Learned estimates of DFT results (not simulated directly)

We ran ML-r2SCAN+rVV10 on Ga(010) deposited on Hf-terminated aluminium diboride-structured HfB₂(0001) (remark: this method failed a lab check) and found that its interfacial cleavage energy is 3.58 J/m^2. When Na(110) deposited on Re-terminated rhenium diboride-structured ReB₂(0001) is calculated with ML-r2SCAN+rVV10 (remark: this method failed a lab check), the interfacial cleavage energy is 1.36 J/m^2.